| Compound | Theory | Remark | Electron barrier [eV] |
|---|---|---|---|
| ZrTe3/Si(001) interface | ML-r²SCAN with HSE06 band edges | this method failed a lab check | 0.33 |
| Ti3Sb on InP(001) | ML-r²SCAN with HSE06 band edges | this method failed a lab check | 0.32 |
| Nb3Au2/CdSe(0001) interface | ML-r²SCAN with HSE06 band edges | this method failed a lab check | -0.37 |
| LaSe/H-terminated diamond(001) interface | ML-r²SCAN with HSE06 band edges | this method failed a lab check | 4.06 |
| NiB/3C-SiC(001) interface | ML-r²SCAN with HSE06 band edges | this method failed a lab check | 0.57 |
| La2Sn5 on 3C-SiC(001) | ML-r²SCAN with HSE06 band edges | this method failed a lab check | 0.41 |
| ZrAl3 on ZnO(0001) | ML-r²SCAN with HSE06 band edges | this method failed a lab check | -0.76 |
| Hf2Pd/ZnO(000-1) interface | ML-r²SCAN with HSE06 band edges | this method failed a lab check | -0.11 |